Formula & Symmetry & Method & Remark & Estimated energy gap [eV] \\
\hline
SrCaCd4Sb4 & C2/c & ML-GW (G0W0 from HSE06) & - & 0.75 \\
Zr$_2$Lu$_2$O$_7$ & C2/m & ML-HSE06+D3 & - & 5.89 \\
In$_7$GeMoP$_7$ & R3m & ML-HSE06 hybrid DFT & - & 0.23 \\
SrCsSb & P4/nmm & an ML model of an optimally tuned hybrid with spin-orbit coupling & - & 2.35 \\
MoLuBa$_2$O$_6$ & R$\bar{3}$m & ML-HSE06 hybrid DFT & - & 1.09 \\
PuCrCsBr$_6$ & C2 & ML-HSE06 hybrid DFT & - & 2.78 \\
C$_6$H$_5$O$_4$V$_2$F & P2$_1$/c & ML-HSE06 hybrid DFT & - & 2.86 \\
NpMgBe$_{2}$H$_{8}$ & P$\bar{3}$, no. 147 & ML-HSE06 hybrid DFT & - & 1.50 \\
Er$_2$Mo & P6$_3$mc & ML-HSE06 hybrid DFT & 4f levels left out & 0.00 \\
NbSn$_{15}$O$_{32}$ & P1 & ML-HSE06 hybrid DFT & - & 0.62 \\
GeAlAs & Ama2 & ML-HSE06 hybrid DFT & - & 1.15 \\
Mg3RuO5 & Pmma & ML-HSE06 hybrid DFT & - & 1.71 \\
Y$_6$IS$_5$ & Cmcm & ML-HSE06 hybrid DFT & - & 0.00 \\
Li$_2$RbCsTe$_2$ & P$\bar{1}$ & ML-G0W0 with spin-orbit coupling & - & 3.73 \\
SnSr$_2$O$_4$ & Pbam & ML-G0W0 with spin-orbit coupling & - & 4.66 \\
Sc3BrCl7 & Cm & ML-HSE06 hybrid DFT & - & 0.68 \\
Pt$_4$YFe & Pc & ML-HSE06 hybrid DFT & - & 0.00 \\
Mg14CuSi8Pt14 & R-3m & ML-HSE06 hybrid DFT & - & 0.00 \\
Sn$_2$OS & Pmn2$_1$ & ML-HSE06 hybrid DFT & - & 1.43 \\
PbTiS2 & P63/mmc & ML-HSE06 hybrid DFT & - & 0.00 \\
chalcopyrite ZnSiSb$_2$ & - & ML-HSE06 hybrid DFT & - & 1.15 \\
GaLu$_3$La$_3$O$_{10}$ & Cmc2$_1$ & ML-DD-RSH-CAM with spin-orbit coupling & - & 2.97 \\
Pd$_4$Sm$_4$Si$_3$ & C2/c & ML-HSE06 hybrid DFT & 4f levels left out & 0.00 \\
TmScIn$_2$O$_6$ & P1 & ML-HSE06 hybrid DFT & 4f levels left out & 4.21 \\
Sn$_2$Sr$_3$S$_7$ & I$\bar{4}$2d & ML-HSE06 hybrid DFT & - & 3.27 \\
Ac$_3$AlMn$_2$Se$_8$ & R$\bar{3}$m & ML-HSE06 hybrid DFT & - & 1.77 \\
Ag$_2$ScLuNa$_4$I$_{12}$ & P$\bar{1}$ & ML-HSE06 hybrid DFT & - & 3.23 \\
CoBi$_2$O$_4$ & Fddd & ML-HSE06 hybrid DFT & - & 2.03 \\
IrHF$_6$ & C2/m & ML-HSE06 hybrid DFT & - & 2.02 \\
MnNaO$_4$ & P2$_1$/c & ML-GW (G0W0 from r²SCAN) & - & 4.32 \\
UZnRbO$_4$ & I4mm & ML-HSE06 hybrid DFT & - & 3.75 \\
TcAg2Zn & Fm-3m & ML-HSE06 hybrid DFT & - & 0.00 \\